ML estimates for possibly hypothetical materials (not calculations)

interface between NiAl (110) and WSi2 (001) / ML-r2SCAN+rVV10 (remark: this method failed a lab check) / work of separation: 3.15 J/m²
interface between CuZn (110) and Si-terminated Mo5Si3 (110) / ML-r2SCAN+rVV10 (remark: this method failed a lab check) / work of separation: 2.68 J/m²
interface between Ga (010) and tetragonal zirconia-structured HfO2 (001) / ML-r2SCAN+rVV10 (remark: this method failed a lab check) / work of separation: 0.81 J/m²
interface between Fe (110) and Y2Si2O7 (110) / ML-r2SCAN+rVV10 (remark: this method failed a lab check) / work of separation: 1.27 J/m²
interface between Ru (0001) and BaF2 (111) / ML-r2SCAN+rVV10 (remark: this method failed a lab check) / work of separation: 0.61 J/m²
interface between Pd (001) and Ti-terminated Ti3SiC2 (0001) / ML-r2SCAN+rVV10 (remark: this method failed a lab check) / work of separation: 5.77 J/m²
interface between Na (110) and Li3PO4 (010) / ML-r2SCAN+rVV10 (remark: this method failed a lab check) / work of separation: 0.25 J/m²
interface between Pd (111) and LaPO4 (001) / ML-r2SCAN+rVV10 (remark: this method failed a lab check) / work of separation: 0.86 J/m²